Approximate values from a learned model for real and hypothetical materials:

At the ML-HSE06 hybrid DFT level, a substitutional Cr impurity at the Ga site (Cr(Ga)) in ordered Ga0.25Al0.75N [#215] (remark: further charges may be stable) shows a trap level Et − Ev (+/0) of 2.5 eV. According to ML-DD-RSH-CAM, a substitutional vanadium impurity at the Hg site in Cs4HgSb2 [#166] (remark: further charges may be stable) has a trap level Et − Ev (+/0) of 0.7 eV. At the ML-HSE06 hybrid DFT level, a Te antisite on the Na site (Te(Na)) in NaSb5Te8 [#10] (remark: further charges may be stable) shows a trap level Et − Ev (+/0) of 0.5 eV. According to ML-r²SCAN+rVV10 with HSE06 band edges, a substitutional As impurity at the Si site (As(Si)) in PdSiO4 [#12] (remark: further charges may be stable) has a trap level Et − Ev (+/0) of 2.2 eV. According to ML-HSE06 hybrid DFT, a H interstitial defect (H(i)) in ordered W0.5Mo0.5Se2 [#35] (remark: further charges may be stable) has a trap level Et − Ev (+/0) of 1.1 eV. According to ML-DD-RSH-CAM, a substitutional Ba impurity at the Sr site (Ba(Sr)) in Na5SrTaP4 [#9] (remark: further charges may be stable) has a trap level Et − Ev (+/0) of 0.2 eV. At the ML-r²SCAN+rVV10 with HSE06 band edges level, Ce on In's site in InP [P63mc] (remark: further charges may be stable) shows a trap level Et − Ev (+/0) of 0.4 eV. According to ML-HSE06 hybrid DFT, Sn on Na's site in Na2Sn(C2O4)2 [C2/c] (remark: further charges may be stable) has a trap level Et − Ev (+/0) of 3.1 eV. According to ML-HSE06 hybrid DFT, a substitutional Cl impurity at the Se site (Cl(Se)) in TeSe [#1] (remark: further charges may be stable) has a trap level Et − Ev (+/0) of 0.8 eV. According to ML-HSE06 hybrid DFT, Ca on Sr's site in Sr5OS4 [I-4m2] (remark: further charges may be stable) has a trap level Et − Ev (+/0) of 0.2 eV. According to ML-r²SCAN+rVV10 with HSE06 band edges, Mg on Te's site in Ag2In2Te3S [C2] (remark: further charges may be stable) has a trap level Et − Ev (+/0) of 0.6 eV. At the ML-HSE06 hybrid DFT level, a substitutional F impurity at the O site (F(O)) in Ag2NaO4 [#88] (remark: further charges may be stable) shows a trap level Et − Ev (+/0) of 1.0 eV.